# ML estimates for known or invented materials (not calculations)

With ML-r²SCAN, we obtain for Dy8Mn3Co2Cu9Pt18 [R-3] a bulk modulus of 157 GPa.